ML-r²SCAN+rVV10 gives cubic KMnF₃(100)/SiO₂(101) [P4₁2₁2] (remark: this method failed a lab check) a work of separation of 1.82 J/m².